Surrogate-model predictions

When the O_N-Si_N complex in wurtzite gallium nitride is calculated with ML-HSE06, the binding energy (positive if they attract) (between neutral defects) is 2.26 eV. We ran ML-predicted HSE06 on the C_i-Cu_i complex in quartz (silica) (P3_221, no. 154) and found that its binding energy (positive if they attract) (C_i(-2) + Cu_i(+1) → C_i–Cu_i(-1)) is 4.06 eV.